Machine-learning estimates for real and hypothetical materials (not simulated directly):

VTaSrKO6 in No. 98, (1 1 0) slab by ML-r²SCAN → surface formation energy 1.03 J m-2
PtAgPdSi in Pmmm by ML-r²SCAN → bulk modulus B 174 GPa
fluorite CaF2 (111)/palmierite-type Ba3V2O8 (0001) heterojunction by ML-r2SCAN+rVV10 with HSE06 band edges → valence band offset ΔEv (positive if lower in the substrate) -3.38 eV
non-crystalline Ga–Si–Te (8 at.% Ga, 14 at.% Si and 78 at.% Te) by ML-r2SCAN+D3 (remark: a learned potential made the glass) → energy of formation 0.00 eV atom⁻¹
Rh4Ca3Ge4 in No. 217 by ML-r²SCAN → bulk resistivity at room temperature 113 micro-ohm cm
Sc2Sn2O5 in C2/c by ML-HSE06 → estimated E_gap 2.58 eV
bilayer ZrSeS by ML-r2SCAN+rVV10 (remark: this method failed a lab check) → separation work 0.278 J m-2
GaBiO3 in No. 161 by ML-r²SCAN → ε(0) 41.2
Sn2Cu3Ba in No. 62, (1 2 0) slab by ML-r²SCAN → surface formation energy 0.77 J m-2
ZrVSi/ZnO (0001) Schottky contact by ML-r²SCAN → γ_int -2.84 J m-2
Na5GeAs3 in No. 14 by ML-HSE06 → estimated E_gap 1.33 eV
Tl4S3 in Pnma by ML-r²SCAN → hole eff. mass 0.69 mₑ
Ni8Mg14Ca2Te4O31 in No. 4 by ML-r²SCAN → CBM effective mass 2.75 mₑ
monolayer PtS2 supported on NiSi2 (111) by ML-r2SCAN+rVV10 with HSE06 band edges (remark: this method failed a lab check) → barrier height ΦBn 0.93 eV
non-crystalline ZnGaOx (Zn:Ga = 74:26) by ML-r²SCAN (remark: a learned potential made the glass) → dielectric constant κ (static) 12.0
non-crystalline SiTiAlOx (Si:Ti:Al = 73:18:9) by ML-r2SCAN+rVV10 (remark: a learned potential made the glass) → formation energy E_f -3.03 eV atom⁻¹
NiCu2Zn5 in I4/mmm by ML-r2SCAN, quasi-harmonic to first order → direction-averaged linear expansion coefficient αL(300 K) computed with the r2SCAN functional 18.0 10⁻⁶/K
hexagonal PbI2 (0001) [4H polytype]/orthorhombic BaNb2O6 (010) heterojunction by ML-r2SCAN+rVV10 with HSE06 band edges → valence band offset ΔEv (positive if lower in the substrate) 1.18 eV
SrPd4AlSn2 in R-3m, (10-11) surface by ML-RPBE → RPBE adsorption energy of H -0.14 eV
AgSbSe2 in R-3m, (11-26) surface, from the bulk band edges by ML-HSE06 → ionization potential (IP) 4.58 eV
Ta6B2Mo13Pd in No. 160 by ML-r²SCAN → shear modulus 110 GPa
GaZr2CaTe2O in No. 166 by ML-HSE06 → estimated E_gap 0.00 eV
Ba2Tb2Mn4O11 in Ibam, (121) surface by ML-r2SCAN+U → surface formation energy 1.19 J m-2
InLaCaO4 in No. 4 by ML-r²SCAN → CBM effective mass 0.50 mₑ